Estimated by a model fitted to DFT

polar orthorhombic HfO2, interstitial Ni atom immediately neighbouring one Cd atom in place of a host Hf atom by ML-estimated HSE06 (remark: shallow levels aren't counted) => +2/+1 charge-state transition energy above the VBM 1.46 eV
α-Al2O3, Be at an Al site paired with an Y_Al substitution by ML-predicted HSE06 (remark: shallow levels aren't counted) => location of ε(+2/+1) above the valence band edge 0.33 eV
α-quartz SiO2, interstitial Cu next to interstitial Fe by surrogate HSE06 (remark: shallow levels aren't counted) => E(+3/+2) − E_VBM 0.79 eV
4H-SiC (space group P63mc), C on Si's site next to Na on C's site by surrogate HSE06 (remark: shallow levels aren't counted) => transition level above valence band (+1/0) 1.27 eV